# Learned estimates of DFT results (not calculations)

At the ML-r2SCAN meta-GGA level, tetraarsenic triselenide (R3m, no. 160) shows an electronic permittivity by r2SCAN of 9.4. According to ML-HSE06 hybrid DFT, Ba1 Cr3 La3 O12 Ti1 (P2/c, no. 13) has an electronic permittivity of 5.15. At the ML-HSE06 hybrid DFT level, F1 Rh1 Te1 (C2/m, no. 12) shows an electronic permittivity of 8.3. According to ML-HSE06 hybrid DFT, Ba4 O1 Se3 (Pmm2, no. 25) has an electronic permittivity of 4.51. At the ML-r2SCAN meta-GGA level, Fe16 Hg1 I48 V7 (P-1, no. 2) shows an electronic permittivity by r2SCAN of 6.00. At the ML-HSE06 hybrid DFT level, Ba1 Fe1 O6 Sn2 (P1, no. 1) shows an electronic permittivity of 3.94. According to ML-r2SCAN and r2SCAN+rVV10, Cs2 Hf1 S3 (Cmcm, no. 63) has an electronic permittivity of 4.13. At the ML-HSE06 hybrid DFT level, Au1 Bi1 Hf1 Te4 (Pmn2₁, no. 31) shows an electronic permittivity of 14.5. According to ML-r2SCAN meta-GGA, C₈H₆N₆NiZn (C2/c, no. 15) has an electronic permittivity of 2.69. According to ML-r2SCAN meta-GGA, Bi1 I1 In1 O4 Sc1 (P-3m1, no. 164) has an electronic permittivity by r2SCAN of 5.52. At the ML-HSE06 hybrid DFT level, Ag2 Mo1 S4 (Fd-3m, no. 227) shows an electronic permittivity of 7.63. According to ML-HSE06 hybrid DFT, Cs1 Np1 Te3 Zn1 (P1, no. 1) has an electronic permittivity of 6.00. At the ML-r2SCAN meta-GGA level, Li2 Mg2 S3 Sn1 Sr2 (Pm, no. 6) shows an electronic permittivity by r2SCAN of 6.57. At the ML-r2SCAN meta-GGA level, Bi1 O3 Y1 (R-3c, no. 167) shows an electronic permittivity by r2SCAN of 5.05. At the ML-r2SCAN meta-GGA level, Pd1 Se4 Y2 (Pnma, no. 62) shows an electronic permittivity by r2SCAN of 9.1. At the ML-r2SCAN meta-GGA level, Br2 Cd1 I3 Tl3 (C2/m, no. 12) shows an electronic permittivity by r2SCAN of 5.14.